Machine-learning estimates, not calculations

surrogate r2SCAN+rVV10 run on Pm3̄m PrCd(110) on Cmce Ga(001) finished: interfacial work of separation = 2.02 J/m2
surrogate r2SCAN+rVV10 run on Pm3̄m VRh₃(100) on Fm3̄m KI(100) (remark: this method failed a lab check: work of separation) finished: interfacial work of separation = 0.74 J/m2
surrogate r2SCAN+rVV10 run on Pm3̄m Ti₃InN(110) on P4₂/mnm ZnF₂(110) (remark: this method failed a lab check: work of separation) finished: interfacial work of separation = 2.19 J/m2
surrogate r2SCAN+rVV10 run on Cmcm SrSn(111) on Pm-3m PrHg(110) finished: interfacial work of separation = 1.38 J/m2
surrogate r2SCAN+rVV10 run on Fm3̄m MnSe(100) on P4̄3m Cu₃VS₄(100) finished: interfacial work of separation = 1 J/m2
surrogate r2SCAN+rVV10 run on Fddd TiGe₂(111) on P4/mmm MnIr(112) finished: interfacial work of separation = 3.32 J/m2
surrogate r2SCAN+rVV10 run on I4/mcm Pt₃Ge(101) on R32 Ni₃S₂(011̄2) finished: interfacial work of separation = 2.82 J/m2
surrogate r2SCAN+rVV10 run on Fm3̄m HfC(100) on Cmcm YGe(010) finished: interfacial work of separation = 1.66 J/m2
surrogate r2SCAN+rVV10 run on F4̄3m BN(111)A on P3̄c1 Mg₄Ta₂O₉(0001) finished: interfacial work of separation = 2.63 J/m2
surrogate r2SCAN+rVV10 run on Fm3̄m GeTe(110) on Pm3̄m BaSnO₃(100) finished: interfacial work of separation = 0.86 J/m2
surrogate r2SCAN+rVV10 run on I4₁md NbAs(103) on P4/nmm LaCuOS(001) (remark: this method failed a lab check: work of separation) finished: interfacial work of separation = 1.38 J/m2
surrogate r2SCAN+rVV10 run on P-3m1 PtTe2(0001) on R-3m Ba3Nb2O8(0001) (remark: this method failed a lab check: work of separation) finished: interfacial work of separation = 0.3 J/m2
surrogate r2SCAN+rVV10 run on I4/mmm Pt₂Si(101) on I4/mmm Ba₂ZrO₄(001) (remark: this method failed a lab check: work of separation) finished: interfacial work of separation = 0.94 J/m2
surrogate r2SCAN+rVV10 run on Pnma Ir₃Si₄(100) on Pnma GeSe(100) (remark: this method failed a lab check: work of separation) finished: interfacial work of separation = 1.12 J/m2
surrogate r2SCAN+rVV10 run on Fm-3m Ir(110) on Pnma NiGe(001) finished: interfacial work of separation = 3.95 J/m2
surrogate r2SCAN+rVV10 run on P6₃/mmc MnAs(101̄0) on Pna2₁ CdP₂(100) (remark: this method failed a lab check: work of separation) finished: interfacial work of separation = 0.69 J/m2